# Predictions of a model fitted to DFT for known or invented materials (not first-principles results)

| formula | method | remark | work per unit area to separate the interface without relaxation [J/m^2] |
|---|---|---|---|
| crystalline Ag3Ir on amorphous ZrO2 | ML-DFT-r2SCAN | a learned potential made the glass | 0.86 |
| Cr3Bi on amorphous Al2O3 | ML-DFT-r2SCAN | a learned potential made the glass | 0.30 |
| Ga$_3$Cu/a-Al$_2$O$_3$ gate stack, with 2 interfacial O atoms per nm² | ML-DFT-r2SCAN | a learned potential made the glass | 1.54 |
| crystalline NbYC$_2$/a-ZrO$_2$ gate stack | ML-DFT-r2SCAN | a learned potential made the glass | 2.98 |
| SnHf/a-ZrO$_2$ gate stack | ML-DFT-r2SCAN | a learned potential made the glass | 2.04 |
| SnFe/a-ZrO$_2$ gate stack | ML-DFT-r2SCAN | a learned potential made the glass | 0.34 |
| N$_3$Ru/a-HfO$_2$ gate stack | ML-DFT-r2SCAN | a learned potential made the glass | 1.74 |
| crystalline Ag$_3$Pd/a-HfSiO$_4$ gate stack | ML-DFT-r2SCAN | a learned potential made the glass | 0.39 |
| largely disordered Zr$_3$Zn/a-HfSiO$_4$ gate stack, with 7 interfacial O atoms per nm² | ML-DFT-r2SCAN | a learned potential made the glass | 2.31 |
| La$_3$Au/a-ZrO$_2$ gate stack | ML-DFT-r2SCAN | a learned potential made the glass | 3.77 |
| Ti$_3$Rh/a-Al$_2$O$_3$ gate stack | ML-DFT-r2SCAN | a learned potential made the glass | 3.52 |
| V$_3$Ir/a-ZrO$_2$ gate stack | ML-DFT-r2SCAN | a learned potential made the glass | 3.48 |
| RuRe/a-SiO$_2$ gate stack | ML-DFT-r2SCAN | a learned potential made the glass | 0.96 |
| Ir3Zn on amorphous ZrO2 | ML-DFT-r2SCAN | a learned potential made the glass | 1.76 |
| crystalline NbPt on amorphous HfSiO4 with 2 O/nm² between them | ML-DFT-r2SCAN | a learned potential made the glass | 2.16 |
| ReSi/a-Al$_2$O$_3$ gate stack, with 4.5 interfacial O atoms per nm² | ML-DFT-r2SCAN | a learned potential made the glass | 2.38 |
| OsZr/a-ZrO$_2$ gate stack | ML-DFT-r2SCAN | a learned potential made the glass | 3.82 |
| largely disordered Sc3W on amorphous Al2O3 | ML-DFT-r2SCAN | a learned potential made the glass | 4.63 |
| ScMo/a-SiO$_2$ gate stack | ML-DFT-r2SCAN | a learned potential made the glass | 3.12 |
| PbTi/a-ZrO$_2$ gate stack, with 7 interfacial O atoms per nm² | ML-DFT-r2SCAN | a learned potential made the glass | 3.47 |
| Al$_3$Cr/a-HfSiO$_4$ gate stack | ML-DFT-r2SCAN | a learned potential made the glass | 1.01 |
| Tl$_3$W/a-HfO$_2$ gate stack | ML-DFT-r2SCAN | a learned potential made the glass | 0.44 |
| TcZr/a-HfSiO$_4$ gate stack | ML-DFT-r2SCAN | a learned potential made the glass | 2.35 |
| crystalline Nb$_3$Ni/a-ZrO$_2$ gate stack | ML-DFT-r2SCAN | a learned potential made the glass | 3.45 |